Task: estimate the ML-r²SCAN+rVV10 result for AgTa3S6 (P321).
Answer: interband part of Im ε(ω) at a photon energy of 5 eV 8.7

Q: What does ML-r2SCAN give for WLa (I4̄2m)?
A: The luminous transmittance of a 10 nm thick film is 18.0 %.

Task: estimate the ML-r2SCAN result for Ga₂Ba₅N₄ (Cmce).
Answer: average phonon frequency ⟨ω⟩ 179 1/cm

Task: estimate the ML-r2SCAN result for W₂Rh₂Cu₂Tl₃NaO₁₂ (P1̄).
Answer: highest zone-center longitudinal optical phonon frequency 880 1/cm

Q: What does ML-r²SCAN+U give for CrTl₂F₄ (C2/m)?
A: The predicted dE_g^dir/d ln V is 1.65 eV.

Task: estimate the ML-r²SCAN+rVV10 result for Cu4Te2SeS5 (Amm2).
Answer: luminous transmittance of a 10 nm thick film 41.9 %

Task: estimate the ML-r2SCAN result for PaLiOS₂ (Cmcm).
Answer: density of states effective mass for electrons 7.6 mₑ

Task: estimate the ML-r²SCAN+rVV10 result for the interface between Al (111) and ZrSiO₄ (100) (remark: this method failed a lab check).
Answer: equilibrium contact angle 103 deg

Task: estimate the ML-r2SCAN result for Ba2MgFe6O12 (R-3).
Answer: κ_min 1.29 W m-1 K-1

Q: What does ML-r²SCAN shifted to the HSE06 gap give for Cd₂V₃DyBaO₁₂ (R3̄m)?
A: The threshold energy for direct absorption of 10 per micrometer is 5.08 eV.

Q: What does ML-r²SCANh give for Ir₁₅La₁₆PO₄₈ (P1)?
A: The volumetric mass density is 9.4 g/cm3.

Q: What does ML-r2SCAN give for PtMo₄Hf₅ (P4/mmm)?
A: The smallest intraband plasma frequency is 3.61 eV.